Calculated results with some random noise added

Calculations on a nearest-neighbor pair of O replacing a N atom and substitutional O on the N sublattice in beta-Si3N4 (P63/m) with approximate HSE06 (remark: the host may rearrange around O_N–O_N(-2); some electrons of O_N–O_N(-3) may be the host's own) yield a transition level below conduction band (-2/-3) of 0.22 eV.

With approximate HSE06, we obtain for a Si_Al substitution next to substitutional Y on the Al sublattice in sapphire (Al2O3) a CBM-referenced depth of ε(+1/-1) of 1.46 eV.

With approximate HSE06, we obtain for a N_O substitution in polar orthorhombic HfO2 a depth of the +1/0 level below the CBM of 4.52 eV.

Calculations on O in place of one S atom beside C at a S site in bulk 2H-MoS2 with approximate HSE06 (remark: C_S–O_S(-1) has its parts in two layers; at or just beyond a band edge in HSE06) yield a CBM-referenced depth of ε(-1/-2) of 0.19 eV.

Calculations on hafnium on the lanthanum site paired with an Y_La substitution in A-type La2O3 with approximate HSE06 yield a CBM-referenced depth of ε(0/-1) of 0.13 eV.

With approximate HSE06, we obtain for the N_O substitutional defect immediately neighbouring Si on the Sc sublattice in cubic Sc2O3 a transition level below conduction band (+1/0) of 3.51 eV.

With approximate HSE06, we obtain for the nearest-neighbour pair of the C_i defect and one As atom in place of a host C atom in C (Fd-3m) a +2/+1 transition level relative to the CBM (downward) of 4.93 eV.

Calculations on interstitial lithium beside lithium on the gallium site in wurtzite GaN with approximate HSE06 yield a distance of the +1/0 level below the conduction band of 3.03 eV.

With approximate HSE06, we obtain for the Ta_Sn-V_Sn complex in rutile SnO2 (remark: the host may rearrange around Ta_Sn–v_Sn(0); Ta_Sn–v_Sn can rearrange into a lower defect) a transition level below conduction band (0/-2) of 0.72 eV.

With approximate HSE06, we obtain for the first-neighbour pair formed by a single N atom replacing O and a single Al atom replacing Zr in Hf0.5Zr0.5O2 in hafnia's polar orthorhombic form, with Hf and Zr in alternate (001) planes a transition level below conduction band (+1/-1) of 3.52 eV.

Calculations on the Zr_Ga substitutional defect as a nearest neighbour of F occupying one O site in monoclinic Ga2O3 with approximate HSE06 (remark: F_O–Zr_Ga(0) has rearranged away from the named sites; at or just beyond a band edge in HSE06) yield a +2/0 thermodynamic level below the CBM of 0.21 eV.

With approximate HSE06, we obtain for S at a N site beside a C atom occupying a B site in BN (F-43m) (remark: C_B–S_N(0) can rearrange into a lower defect; C_B–S_N(-2) can rearrange into a lower defect; C_B–S_N(-2) has rearranged away from the named sites; C_B–S_N can rearrange into a lower defect) a distance of the 0/-2 level below the conduction band of 0.19 eV.

Calculations on Sr on La's site next to a vacancy of Al in rhombohedral LaAlO3 (R-3c) with approximate HSE06 (remark: the host may rearrange around Sr_La–v_Al(0)) yield a 0/-4 thermodynamic level below the CBM of 3.74 eV.